In place of calculations or measurements, all entries below give a machine-learned model's estimate of what the named method would yield. Some random noise has been added.

Using ML-estimated HSE06, we find that the pair stabilization energy (energy saved by combining two neutral defects into a neutral complex) for one Mg atom in place of a host Si atom in the first coordination shell of Y at a site normally held by Si in hafnon, HfSiO4 is 0.51 eV.
For reference, the ML-estimated HSE06 neutral complex binding energy for a complex of Au at a site normally held by In and one Te atom in place of a host O atom at nearest-neighbour separation in In2O3 is 1.3 eV.
We consider LaNi3 on Si(111) with Al at an interstitial site at the interface (remark: an idealized interface), for which the ML-estimated r2SCAN interfacial segregation energy (energy at the preferred interface site, taking the semiconductor interior as zero) is -2.6 eV.
Evaluating the neutral-state binding energy for the first-neighbour pair formed by Be substituting for Si and the Al-on-Ge substitution in SiGe, ordered as zinc blende (the real alloy is random) with ML-estimated HSE06 gives 0.4 eV.
ML-estimated r2SCAN | the Li (bcc)/SiGe(001) heterointerface hosting the Ni interstitial (remark: an idealized interface) | segregation energy (final minus initial energy as the dopant leaves the semiconductor interior for the best interface site) | -1.0 eV
Entry for Te substituting for Ge at an interface site in the Ag/Ge(110) stack (remark: an idealized interface): ML-estimated r2SCAN segregation energy per dopant atom = -2.6 eV.
System: C on the Si sublattice and Be on the Si sublattice side by side in SiGe; functional: ML-estimated HSE06; binding energy (energy released when two neutral defects form a neutral pair): about 0.39 eV.
